HgMnGa₄S₈ (space group P4̄)
functional: ML-DFT (r2SCAN)
clamped-ion permittivity ε_∞ computed with the r2SCAN functional: 5.81

Ba₁₀SrZnAs₈ (space group P4̄m2)
functional: ML-hybrid DFT (HSE06)
optical permittivity ε_opt: 7.98

Zn₃AlAs₃ (space group P4₂/nmc)
functional: ML-DFT (r2SCAN)
clamped-ion permittivity ε_∞ computed with the r2SCAN functional: 13.1

CaLa₂ZrO₆ (space group R3)
functional: ML-DFT (r2SCAN)
clamped-ion permittivity ε_∞ computed with the r2SCAN functional: 4.15

HfFeRhAl (space group F4̄3m)
functional: ML-hybrid DFT (HSE06)
optical permittivity ε_opt: 24.9

Na2NiInF7 (space group Pnma)
functional: ML-hybrid DFT (HSE06)
optical permittivity ε_opt: 2.09

Mg₈B₅N₁₀I (space group Imma)
functional: ML-DFT (r2SCAN)
clamped-ion permittivity ε_∞ computed with the r2SCAN functional: 3.40

K₃Mg₂Cl₇ (space group I4/mmm)
functional: ML-hybrid DFT (HSE06)
optical permittivity ε_opt: 2.54

AgMgGaSe3 (space group Cm)
functional: ML-DFT (r2SCAN)
clamped-ion permittivity ε_∞ computed with the r2SCAN functional: 6.29

Na₂HgP₂O₇ (space group P1̄)
functional: ML-r2SCAN and HSE06
optical permittivity ε_opt: 2.68

Mn(TeO₃)₂ (space group P2₁/c)
functional: ML-hybrid DFT (HSE06)
optical permittivity ε_opt: 4.67

Ge₂SeS₃ (space group R3̄m)
functional: ML-hybrid DFT (HSE06)
optical permittivity ε_opt: 6.87

Li₁₀H₅Au₃O₁₂ (space group C222)
functional: ML-r2SCANh
optical permittivity ε_opt: 3.17

Li2TaSbMo2O12 (space group P21/c)
functional: ML-DFT (r2SCAN)
optical permittivity ε_opt: 4.64

Si₃As₂S₃ (space group P1)
functional: ML-DFT (r2SCAN)
clamped-ion permittivity ε_∞ computed with the r2SCAN functional: 6.89

NaMgAlSe₃ (space group Cc)
functional: ML-hybrid DFT (HSE06)
optical permittivity ε_opt: 4.19

CaRu(PO₄)₂ (space group C2/m)
functional: ML-DFT (r2SCAN)
optical permittivity ε_opt: 3.94

Si₃S₂O₄ (space group Pna2₁)
functional: ML-DFT (r2SCAN)
optical permittivity ε_opt: 2.87

YScV₂O₈ (space group I4̄m2)
functional: ML-DFT (r2SCAN)
optical permittivity ε_opt: 4.42

Li₃FeCoBO₅ (space group P1̄)
functional: ML-r2SCAN+U and HSE06
optical permittivity ε_opt: 3.37

ThNI (space group P4/nmm)
functional: ML-DFT (r2SCAN)
clamped-ion permittivity ε_∞ computed with the r2SCAN functional: 5.74

SrMn(CO₃)₂ (space group P6̄2c)
functional: ML-r2SCAN+U and HSE06
optical permittivity ε_opt: 2.73

CuF₂·2H₂O (space group C2/m)
functional: ML-hybrid DFT (HSE06)
optical permittivity ε_opt: 2.30

PdSnSe3 (space group C2/m)
functional: ML-hybrid DFT (HSE06)
optical permittivity ε_opt: 8.3